Properties predicted by machine learning for real and hypothetical materials.

Rb2Sr3(SeO3)2(SeO4)2 (C2/c)
functional: ML-r²SCAN shifted to the HSE06 gap
theoretical maximum power conversion efficiency of a 0.5 μm thick solar cell from direct absorption: 0.1 %

Ca2Ga7Ge (P-4m2)
functional: ML-r2SCAN
ε_2^inter(1.25 eV): 22.9